Estimated by a model fitted to DFT

1. monoclinic HfO2, Se substituting for O paired with substitutional Lu on the Hf site at nearest-neighbour distance: ML-HSE06 binding energy (positive if they attract) (Lu_Hf(-1) + Se_O(+6) → Lu_Hf–Se_O(+5)) 1.71 eV